- HfY2N (space group Immm): ML-r2SCAN meta-GGA predicted band gap 0.00 eV
- ferroelectric orthorhombic HfO2 (100) covered by fcc Co (110), coincidence cell 2: ML-r2SCAN+rVV10 with HSE06 band edges (remark: this method failed a lab check) electron barrier 1.87 eV
- C12H9Cl3N2Sn (space group P-1): ML-HSE06 hybrid DFT predicted band gap 2.61 eV
- NbUBaO6 (space group P-31c): ML-r2SCAN+U electron effective mass 9.5 electron masses
- TlInS2 (thallium indium disulfide) (space group P63/mmc), (0001) facet: ML-RPBE adsorption energy of C by RPBE 4.80 eV
- N8H12O2Se (space group P21): ML-HSE06 hybrid DFT predicted band gap 5.06 eV
- YNbO4 (yttrium niobate) (space group C2/c), (211) facet, from the bulk band edges: ML-HSE06 hybrid DFT ionization energy 8.10 eV
- BaHfxTi1−xO3 (x = 0.75)/BaxSr1−xHfO3 (x = 0.5) interface grown on PbSnO3(001): an ML model of a dielectric-dependent hybrid + SOC (remark: this method failed a lab check) electron barrier from the first layer into the second 1.32 eV
- P4/nmm BiOCl(001) on Pnma SrCaSi(001): ML-r2SCAN+rVV10 with HSE06 band edges valence offset (film less substrate) -3.54 eV
- Zr2Mo (space group C2/m): ML-r2SCAN meta-GGA bulk modulus 122 GPa
- amorphous Sb70Ga22Ge8 oxide: ML-r2SCAN+rVV10 (remark: a learned potential made the glass) density 5.61 g/cm³
- amorphous 35PbO·33TeO2·32BaO: ML-r2SCAN+rVV10 (remark: a learned potential made the glass) density 6.30 g/cm³
- Ba2MnB2O6 (space group R-3m): ML-r2SCAN+U predicted band gap 4.01 eV
- Li2RaSe2 (space group I4/mmm): ML-r2SCAN meta-GGA mean lattice thermal conductivity with one isotope of each element at 300 K by the Boltzmann equation in r2SCAN 2.99 W/(m K)
- TiSrSb2 (space group R-3m): ML-r2SCAN+rVV10 predicted band gap 0.00 eV
- MoPt2Si3 deposited on 3C-SiC (001): ML-r2SCAN meta-GGA interface energy 1.16 J/m²